# Approximate values from a learned model for real and hypothetical materials (not simulated directly)

Within ML-r²SCAN with HSE06 band edges, a K atom occupying a Ba lattice site (K_Ba) in clinobarylite (BaBe₂Si₂O₇) (remark: further charges may be stable) is found to have a transition level above valence band (0/-1) of 1.55 eV.
tetragonal Mg₄Au₃Ga₁₆ (P4/mmm, #123) was studied in ML-r²SCAN, quasi-harmonic to first order, where its mean linear thermal expansion at 300 K by r2SCAN equals 19.4 10⁻⁶/K.